Output of a DFT surrogate.

crystal & functional & remark & refractive index at 633 nm \\
\hline
a-Si₀.₄₄N₀.₃₁C₀.₁₆H₀.₀₉ (mass density 2.429 g cm⁻³) & ML-r2SCAN with HSE06's shift & a learned potential made the glass; this method failed a lab check & 2.27 \\
a-Sn₀.₅₈Hf₀.₁₉In₀.₁₅Zn₀.₀₈O₁.₈₄₅ & ML-r2SCAN with HSE06's shift & a learned potential made the glass; this method failed a lab check & 2.06 \\
a-Ge₀.₅₅Nb₀.₄Ta₀.₀₅O₂.₂₂₅ & ML-r2SCAN with HSE06's shift & a learned potential made the glass; this method failed a lab check & 1.85 \\
a-Ga₀.₉₁Si₀.₀₉O₁.₅₄₅ & ML-r2SCAN with HSE06's shift & a learned potential made the glass; this method failed a lab check & 1.84 \\